the mullite-type Ga2Fe2Bi2O9(211) surface (from the bulk band edges) was studied in ML-r2SCAN+U, where its electron affinity equals 3.69 eV.